ML-DFT (r2SCAN) gives the orthorhombic WVRbCs4O4F8 (110) surface (Pmm2, No. 25) a surface energy σ of 0.2 J/m².
ML-hybrid DFT (HSE06) predicts that the monoclinic Ba2Si2S6 (100) surface (P21/c, No. 14) (from the bulk band edges) has a valence band maximum below the vacuum level of 6.2 eV.
ML-hybrid DFT (HSE06) predicts that triclinic Nb12FeY3O36 (P1, No. 1) has an estimated E_g of 3.6 eV.
ML-DFT (r2SCAN) gives triclinic ScSrB2F11 (P-1, No. 2) a shear modulus of elasticity of 18 GPa.
ML-RPBE gives the (0001) surface of CuNiSe2 (P-3m1) a RPBE ΔE_ads(*N) of 2.3 eV.
ML-DFT (r2SCAN) predicts that tetragonal Zn2CuBTe4 (I-4, No. 82) (at a temperature of 300 K) has a lattice thermal conductivity κ_pure of isotopically pure material of 10 W/(m K).
ML-DFT (r2SCAN) gives InRh4Se8 (F-43m) a ΔH_f of -0.5 eV atom⁻¹.
ML-DFT (r2SCAN) gives K2AlGaCl8 (P-3m1) a high-frequency dielectric constant of 2.6.
ML-r2SCAN+rVV10 predicts that Zn4SSe3 (R3m) has a ΔH_f of -0.9 eV atom⁻¹.
ML-r2SCAN+rVV10 predicts that the orthorhombic Bi2Pb2S5 (100) surface (Pnma, No. 62) has a surface energy σ of 0.4 J/m².
ML-r2SCAN+rVV10 predicts that bilayer InLiCl4 (remark: this method failed a lab check) has a W_sep of 0.19 J/m².
ML-hybrid DFT (HSE06) gives a-Si18Ge19Te26S37 (remark: a learned potential made the glass) an estimated bandgap without tail states of 2.1 eV.